Task: estimate the ML-r2SCAN meta-GGA result for the Ir–K antisite pair in KIr₃Te₈ in P-1 (charge: 0).
Answer: E_f (close antisite pair) 3.08 eV

Task: estimate the ML-r2SCAN meta-GGA result for BiTiNbO₆ in P-42₁m.
Answer: average electron effective mass 1.82 mₑ

Task: estimate the ML-r2SCAN meta-GGA result for Zn2GeO3 in Pma2.
Answer: hole effective mass 1.52 mₑ

Q: What does an ML model of the study of adsorption in HSE06+D4 (starting from r2SCAN's structures) give for the (010) surface of MnTe5 in Cmcm?
A: The H* adsorption energy ΔE_ads (hybrid DFT, HSE06+D4) is 0.76 eV.

Q: What does ML-r2SCAN meta-GGA give for Tb2NiAs4Ir in Pmma (remark: 4f levels left out)?
A: The predicted Eg is 0.00 eV.

Q: What does ML-r2SCAN meta-GGA give for the (10-10) surface of Hf3FeAl3Ge2 in P-62m?
A: The workfunction is 3.82 eV.

Q: What does ML-r2SCAN+rVV10 give for non-crystalline Ta–Ti–Y–O (14.7 at.% Ta, 10.6 at.% Ti, 6.7 at.% Y and 68 at.% O) (remark: a learned potential made the glass)?
A: The elastic modulus is 105 GPa.

Q: What does ML-r2SCAN meta-GGA give for a neutral O vacancy in MgTi₂V₅O₁₁ in P-1 (O-rich growth conditions)?
A: The formation enthalpy is 5.92 eV.